Rough figures, taken from calculations and perturbed at random

Crystal	Space group	Case	Method	Remark	Result
IGZO	#10	H-F pair (H_i–F_i), modeled as an ordered alloy	approximate DFT-HSE06	F_i–H_i(+2) is lower with its parts further apart; the host may rearrange around F_i–H_i(+2); F_i can rearrange into a lower defect	binding energy of the complex (Fermi level at the valence band maximum, positive means attraction) -0.32 eV
monoclinic hafnium oxide	#14	Y-Si pair (Y_Hf–Si_Hf)	approximate DFT-HSE06	-	binding energy of the complex (Si_Hf[+] + Y_Hf[−] ⇌ (Si_Hf-Y_Hf)[0], positive means attraction) 0.55 eV
ZB indium phosphide	-	Si-C pair (Si_In–C_P)	approximate DFT-HSE06	-	binding energy of the complex (Fermi level at the valence band maximum, positive means attraction) 0.74 eV
carbon	#227	H-Al pair (H_i–Al_C)	approximate DFT-HSE06	-	binding energy of the complex (neutral pair from neutral constituents, positive means attraction) 2.75 eV
zinc-blende gallium antimonide	-	Zn-Be pair (Zn_Ga–Be_Ga)	approximate DFT-HSE06	-	binding energy of the complex (neutral pair from neutral constituents, positive means attraction) -0.22 eV
rutile tin dioxide	#136	vacancy-Sb pair (V_Sn–Sb_Sn)	approximate DFT-HSE06	Sb_Sn–v_Sn(+1) can rearrange into a lower defect; the host may rearrange around Sb_Sn–v_Sn(+1); Sb_Sn–v_Sn can rearrange into a lower defect; v_Sn(0) can rearrange into a lower defect; the host may rearrange around v_Sn(0); v_Sn can rearrange into a lower defect	binding energy of the complex (Sb_Sn[+] + V_Sn[0] ⇌ (Sb_Sn-V_Sn)[+], positive means attraction) 0.75 eV
bromellite (beryllium oxide)	-	vacancy-F pair (V_O–F_O)	approximate DFT-HSE06	-	binding energy of the complex (F_O[−] + V_O[0] ⇌ (F_O-V_O)[−], positive means attraction) 1.15 eV
wurtzite aluminum nitride	-	vacancy-B pair (V_Al–B_Al)	approximate DFT-HSE06	B_Al–v_Al can rearrange into a lower defect; v_Al can rearrange into a lower defect	binding energy of the complex (B_Al[0] + V_Al[0] ⇌ (B_Al-V_Al)[0], positive means attraction) 0.28 eV
alpha-alumina	#167	Zr-Y pair (Zr_Al–Y_Al)	approximate DFT-HSE06	some electrons of Y_Al–Zr_Al(-3) may be the host's own	binding energy of the complex (Fermi level at the conduction band minimum, positive means attraction) 1.12 eV
fluorite calcium fluoride	-	fluorine divacancy (V_F–V_F)	approximate DFT-HSE06	-	binding energy of the complex (V_F[+] + V_F[+] ⇌ (V_F-V_F)[2+], positive means attraction) -1.18 eV
α-quartz GeO2	P3121	F on O's site next to P on Ge's site	approximate DFT-HSE06	F_O–P_Ge(0) has rearranged away from the named sites	binding energy of the complex (neutral pair from neutral constituents, positive means attraction) 2.63 eV
antiferrodistortive strontium titanate	-	Sc-F pair (Sc_Ti–F_O)	approximate DFT-HSE06	sensitive to the host's soft mode; the perfect host can distort, which the reference lacks	binding energy of the complex (Fermi level at the host's own trapped hole's level, positive means attraction) -0.32 eV